Surrogate-model predictions

Crystal & Method & Ideal work of separation (W_sep) [J m-2] \\
\hline
I4/mmm Ba2ZrS4(001) on P42/mnm Bi2MgO6(100) & estimated r²SCAN+rVV10 & 1.7 \\